Rough figures, taken from calculations and perturbed at random

When the carbon-carbon pair (C_Ga–C_N) in wurtzite gallium mononitride is calculated with approximate HSE06, the binding energy Eb (positive if bound) for C_Ga• + C_N× ⇌ (C_Ga–C_N)• is 1.45 eV.
We ran approximate HSE06 on the tellurium-tellurium pair (Te_As–Te_As) in zincblende gallium monoarsenide [F-43m] and found that its binding energy Eb (positive if bound) for n-type limit, EF = Ec is -0.03 eV.
We ran approximate HSE06 on the carbon-chromium pair (C_Si–Cr_i) in diamond cubic elemental silicon [Fd-3m] and found that its binding energy Eb (positive if bound) for C_Si× + Cr_i• ⇌ (C_Si–Cr_i)• is 0.03 eV.
When the silicon-tungsten pair (Si_Hf–W_Hf) in monoclinic hafnium dioxide [P21/c] is calculated with approximate HSE06, the transition level ε(+/0) measured from the VBM is 3.86 eV.
When interstitial vanadium diffusion in zincblende boron nitride (q=+2, unpaired electrons: 3) is calculated with approximate r²SCAN (remark: If the spin changes on the way, to 1 unpaired electrons, the barrier in r2SCAN could be as low as 1.42 eV; If the spin changes on the way, to 1 unpaired electrons, the barrier in HSE06 could be as low as 1.44 eV), the migration barrier in all three dimensions is 2.32 eV.
When diffusion of aluminum-site indium via aluminum vacancies in fcc aluminium is calculated with approximate r²SCAN, the migration barrier in all three dimensions is 0.56 eV.
When a vacancy of Al next to interstitial H in wurtzite AlN [P63mc] is calculated with approximate HSE06 (remark: v_Al can rearrange into a lower defect), the binding energy Eb (positive if bound) for v_Al′′ + H_i• ⇌ (v_Al–H_i)′ is 4.1 eV.
We ran approximate HSE06 on a lanthanum–oxygen divacancy (v_La–v_O) in hexagonal lanthanum(III) oxide [P-3m1] (remark: the host may rearrange around v_La–v_O(+2); a lower state of v_La–v_O(+2) may be missing; the host may rearrange around v_La–v_O(+1)) and found that its transition level ε(2+/+) measured from the VBM is 1.21 eV.
We ran approximate r²SCAN on diffusion of titanium-site molybdenum via titanium vacancies in C54 titanium disilicide (remark: In r2SCAN the search met a form with two or more host atoms on other elements' sites, 1.2 eV under the path's top) and found that its migration barrier in all three dimensions is 4.88 eV.
We ran approximate HSE06 on the gallium-hydrogen pair (Ga_Mg–H_i) in rocksalt magnesium monoxide and found that its binding energy Eb (positive if bound) for n-type limit, EF = Ec is 0.24 eV.
When the yttrium-zirconium pair (Y_Al–Zr_Al) in alpha-aluminium oxide [R-3c] is calculated with approximate HSE06, the binding energy Eb (positive if bound) for Y_Al× + Zr_Al′ ⇌ (Y_Al–Zr_Al)′ is 1.1 eV.
When the magnesium-copper pair (Mg_Si–Cu_i) in α-quartz silicon(IV) oxide is calculated with approximate HSE06 (remark: Mg_Si–Cu_i(0) can rearrange into a lower defect; Mg_Si–Cu_i can rearrange into a lower defect), the transition level ε(0/-) measured from the VBM is 4.07 eV.